Surrogate-model predictions

crystal  symmetry  system  method  remark  charge-state transition level (0/−) referenced to the VBM [eV]
zircon-type HfSiO$_4$  -  $\mathrm{H_{i}}$–$\mathrm{Ta_{Hf}}$ pair  surrogate HSE06  shallow levels aren't counted  5.39
zincblende GaP  F$\bar{4}$3m, cubic  $\mathrm{Ti_{Ga}}$–$\mathrm{As_{P}}$ pair  estimated HSE06  shallow levels aren't counted  1.88